Ca2SmBiNClO10 [C2/c] | ML-r²SCAN | highest longitudinal phonon frequency at gamma 1409 cm-1